# Approximate values from a learned model

* monoclinic Rb3Sr2SbO6 (#12): ML-PBE0 electronic part of the relative permittivity (εel) 3.09
* tetragonal NbSbO4 (#109): ML-HSE06, on the structure from r2SCAN+U electronic part of the relative permittivity (εel) 5.84
* monoclinic hafnium titanium oxide (Hf2TiO6) (#12): ML-r²SCAN electronic part of the relative permittivity (εel) 4.84
* orthorhombic calcium zirconium oxide (CaZrO3) (#74): ML-HSE06 electronic part of the relative permittivity (εel) 3.99